Surrogate-model predictions

HfO2 [Pca21], In on Hf's site next to Sn on Hf's site; ML-HSE06 hybrid DFT (remark: shallow levels aren't counted); transition level below conduction band (0/-1): 5.41 eV
AlN [P63mc], C migration by the interstitial mechanism, wurtzite, charge 0; estimated HSE06 hybrid DFT; migration barrier: 1.89 eV
wurtzite GaN [P63mc], Y on Ga's site next to Zn on Ga's site; estimated HSE06 hybrid DFT (remark: shallow levels aren't counted); transition level above valence band (0/-1): 0.4 eV
ZrO2 [P42/nmc], S migration by the vacancy mechanism, tetragonal, on O's site, paired with a vacancy of O, charge +2; estimated r2SCAN meta-GGA; migration barrier: 1.58 eV
C-type Y₂O₃, v_Y-Nb_Y associate; surrogate HSE06 hybrid DFT (remark: shallow levels aren't counted); transition level above valence band (-1/-2): 4.32 eV
4H-SiC, Ti_Si-C_Si associate; surrogate HSE06 hybrid DFT (remark: shallow levels aren't counted); transition level above valence band (0/-1): 2.83 eV
α-quartz SiO₂ [P3₂21], Crᵢ-C_Si associate; estimated HSE06 hybrid DFT; binding energy (positive if they attract) (C_Si(0) + Cr_i(+1) → C_Si–Cr_i(+1)): 1.08 eV
beta-Si3N4 [P63/m], Ga on Si's site next to Ta on Si's site; ML-HSE06 hybrid DFT (remark: shallow levels aren't counted); transition level below conduction band (+1/0): 5.75 eV
h-BN, vanadium interstitial adjacent to B-site C; ML-estimated HSE06 hybrid DFT (remark: shallow levels aren't counted); transition level above valence band (0/-1): 5.11 eV
C [Fd3̄m], Kᵢ-S_C associate; ML-estimated HSE06 hybrid DFT (remark: shallow levels aren't counted); transition level above valence band (+3/+2): 1 eV
alpha-Al2O3 [R-3c], P on O's site next to Se on O's site; ML-HSE06 hybrid DFT; binding energy (positive if they attract) (Fermi level at the valence band's top): -1.69 eV
HfZrO₄ [Pc], v_O-Al_Hf associate, ordered alloy structure; ML-predicted HSE06 hybrid DFT (remark: shallow levels aren't counted); transition level above valence band (+1/0): 4.22 eV